According to ML-r2SCAN+rVV10, a-Ga32Si36Se32 (at.%) (remark: a learned potential made the glass) has a density of 4.16 g cm⁻³.
According to ML-r2SCAN+rVV10, a-(Ta2O5)0.754(SiO2)0.246 (remark: a learned potential made the glass) has a density of 6.73 g cm⁻³.
According to ML-r2SCAN+rVV10, a-Ge18Sb11Te46Se25 (at.%) (remark: a learned potential made the glass) has a density of 5.19 g cm⁻³.
According to ML-r2SCAN+rVV10, a-Ga2O3–SnO2–In2O3 (34 mol% Ga2O3, 58.2 mol% SnO2, 7.8 mol% In2O3) (remark: a learned potential made the glass) has a density of 6.12 g cm⁻³.
According to ML-r2SCAN+rVV10, non-crystalline Si-Zr-Mg-Al-O-N (cation ratio Si:Zr:Mg:Al = 68:13:11:8, N/(N+O) = 0.43) (remark: a learned potential made the glass) has a density of 3.21 g cm⁻³.
At the ML-DFT-r2SCAN level, amorphous Zr71Mo21Si2B6 alloy (at.%) (remark: a learned potential made the glass) shows a density of 7.00 g cm⁻³.
According to ML-r2SCAN+rVV10, a-(In2O3)0.876(GeO2)0.095(Al2O3)0.029 (remark: a learned potential made the glass) has a density of 6.70 g cm⁻³.
At the ML-r2SCAN+rVV10 level, a-Ge6As23Se71 (at.%) (remark: a learned potential made the glass) shows a density of 4.31 g cm⁻³.
At the ML-r2SCAN+rVV10 level, a-Nb38Te17Se45 (at.%) (remark: a learned potential made the glass) shows a density of 5.67 g cm⁻³.
At the ML-r2SCAN+rVV10 level, a-(GeO2)0.473(Al2O3)0.212(ZnO)0.315 (remark: a learned potential made the glass) shows a density of 4.23 g cm⁻³.
At the ML-r2SCAN+rVV10 level, amorphous Al71Co21Zn8 oxide (remark: a learned potential made the glass) shows a density of 3.74 g cm⁻³.
According to ML-r2SCAN+rVV10, a-(Ta2O5)0.54(Nb2O5)0.39(La2O3)0.07 (remark: a learned potential made the glass) has a density of 6.10 g cm⁻³.